Estimated by a model fitted to DFT

{"formula": "zinc-blende BN", "case": "empty N lattice site in the first coordination shell of an interstitial Na atom", "xc": "ML-HSE06", "remark": "shallow levels aren't counted", "thermodynamic +2/+1 level above the valence band [eV]": 2.94}
{"formula": "monoclinic HfO2", "sg": "P21/c", "case": "interstitial Be atom with an interstitial H atom as its nearest neighbour", "xc": "estimated HSE06", "remark": "shallow levels aren't counted", "energy of the +3/+1 transition above the valence band top [eV]": 3.16}
{"formula": "monoclinic ZrO2", "sg": "P21/c", "case": "manganese in place of one zirconium atom paired with interstitial chlorine", "xc": "surrogate HSE06", "binding energy of the complex formed via Mn_Zr(0) + Cl_i(+1) → Mn_Zr–Cl_i(+1) [eV]": 0.66}
{"formula": "romarchite (SnO)", "case": "Cd_Sn-V_Sn pair", "xc": "estimated HSE06", "remark": "shallow levels aren't counted", "thermodynamic charge transition level (-1/-2) from the valence band [eV]": 0.23}